Values estimated by a neural network for real and hypothetical materials

Q: What does ML-r²SCAN give for In$_4$AuSr (011) (space group Cmcm, no. 63)?
A: The surface energy γ is 0.6 J m-2.